Neural-network predictions for possibly hypothetical materials (not simulated directly):

ML-DFT (r2SCAN) run on Y2ReB2 (Pnma), (101) surface finished: work function = 2.69 eV
ML-r2SCAN with hybrid band edges run on amorphous Sc0.6Ga0.4O1.5 on monolayer MoS2 (remark: a learned potential made the glass; this method failed a lab check) finished: electron barrier = 2.00 eV